Estimates, from a fitted model

# ML-estimated band-gap energy [electron volts]; ML-estimated Debye temperature θ_D [K]
CuGeIrS4 [Imma] 1.05 321
Ga0.68In0.32As0.8Sb0.2 0.71 281
Cr3H7C2S 2.02 397
In0.2Ga0.8P 2.24 405
Li0.25Rb0.75Br 6.64 147
Ho2O6W 3.87 407
La0.9Sm0.1As3O9 5.00 363
Cu3Br0.9Cl0.1O0.396 1.99 196
InP0.96Sb0.04 1.25 296
Cl2Te [Pnma] 2.42 151
Ce0.96Eu0.04O1.9 3.20 445
CsSiTbTe4 1.55 135
Eu3As1.52Sb0.48S6 [P21/c] 1.61 235
AgGa2KTe4 1.05 157
CsNa1.98Te0.02Sb 0.81 157
Ce3SO6Cl2.75Br0.25 3.61 319
In3S6Sm 1.11 270
Na0.2K0.8F 10.34 349
Li4.75Ga0.25TeO6 4.65 570
Tl1.6K0.4Hg3S4 1.95 128
CdCu2CoS4 1.23 281
NaBrN0.6O2.4 4.07 221
Y6MgSi2Se14 2.11 256
ZnS0.92Te0.08 3.25 327